Estimated by a model fitted to DFT

ML-estimated HSE06 gives Zr on Hf's site next to interstitial H in monoclinic HfO2 (remark: shallow levels aren't counted) a transition level for +1/-1 relative to the VBM of 4 eV.

ML-estimated HSE06 predicts that the nearest-neighbour configuration of substitutional Hf on the Si site and substitutional As on the Si site in α-quartz SiO2 (P3221) (remark: shallow levels aren't counted) has a ε(+1/-1) above the valence band maximum of 4.12 eV.

ML-predicted HSE06 predicts that a nearest-neighbor pair of substitutional tellurium on the silicon sublattice and substitutional arsenic on the silicon sublattice in 4H-SiC (remark: shallow levels aren't counted) has a transition level above valence band (+2/+1) of 1.81 eV.

ML-predicted HSE06 gives the 1NN complex of Sn on the Si sublattice with a vacancy left by a missing Si atom in β-Si3N4 (remark: shallow levels aren't counted) a ε(-2/-3) referenced to the valence band edge of 3.24 eV.

ML-estimated HSE06 predicts that a nearest-neighbor pair of a Pd_Si substitution and As in place of one Si atom in silicon (remark: shallow levels aren't counted) has a 0/-1 level, VBM-referenced of 1.02 eV.